Neither calculated nor measured, every value below is a machine-learned model's estimate of what the named method would find. Some random noise has been added.

Note on the Mn(i)–Br(F) center in fluorite CaF2: binding energy (positive if they attract) (between neutral defects) with ML-estimated HSE06 is about 0.1 eV.
The table lists the ML-estimated HSE06 pair binding energy (neutral pair from neutral constituents, positive = bound) for the (C_N + Sc_Si) complex in beta-silicon nitride as about 0.3 eV.
Modelling vanadium at the Si position complexed with an interstitial Nb atom in 4H-silicon carbide (No. 186) with ML-estimated HSE06, one finds that the pairing energy for neutral pair from neutral constituents (positive = bound) is 2.1 eV.
The association energy (positive = bound) for neutral defects that ML-estimated HSE06 assigns to the Bi–Cd complex (BiO–CdMg) in Mg1 O1 is 0.8 eV.
The E_bind (neutral defects, positive if bound) that ML-estimated HSE06 assigns to the Cd-vacancy pair (Cd(Hf)–V(Hf)) in o-HfO2 (Pca21, orthorhombic) is 0.4 eV.
At the ML-estimated HSE06 level, the binding energy E_b (neutral defects, positive means attraction) for the complex formed by Ca at the N position and Cl at the O position in sinoite (disilicon dinitride oxide) is 1.68 eV.
For a Pd–Sc defect pair (Pd_i–Sc_Ca) in fluorite CaF2, the pairing energy (neutral defects, positive means attraction) at the ML-estimated HSE06 level of theory is 1.3 eV.
If you need the binding energy Eb for neutral pair from neutral constituents (positive means attraction) for interstitial Cr next to interstitial Mo in BN (F-43m), ML-estimated HSE06 gives about 4.1 eV.
For a complex of an interstitial Co atom and an interstitial B atom (Coᵢ–Bᵢ) in zinc blende ZnS, we find the ML-estimated HSE06 Eb for neutral pair from neutral constituents (> 0 is attractive) to be 2.98 eV.
Going by ML-estimated HSE06, the binding energy (positive if they attract) (between neutral defects) for F on Se's site next to interstitial Mo in zinc-blende ZnSe (F-43m) should be 1.45 eV.
The value we adopt for the ML-estimated HSE06 complex binding energy for neutral pair from neutral constituents (positive if bound) of a substitutional P impurity at the O site adjacent to a substitutional In impurity at the Sc site in cubic Sc2O3 (Ia-3) is 0.13 eV.
The ML-estimated HSE06 result for the binding energy (positive if they attract) (between neutral defects) of the Wᵢ-Si_Ga complex in zinc blende gallium monophosphide (F4̄3m) is about 0.5 eV.
The ML-estimated HSE06 prediction for the binding energy (positive if they attract) (between neutral defects) of the Zr-Li pair (Zr_i–Li_i) in zincblende boron nitride is 0.5 eV.
The ML-estimated HSE06 functional places the binding energy (neutral pair from neutral constituents, positive if bound) for the complex formed by a nitrogen substitutional on arsenic and a silicon substitutional on arsenic (NAs–SiAs) in zinc-blende GaAs at 0.1 eV.
The value we adopt for the ML-estimated HSE06 Eb (neutral pair from neutral constituents, > 0 is attractive) of Bi on O's site next to Ge on Zr's site in monoclinic ZrO2 (P21/c) is 2.0 eV.
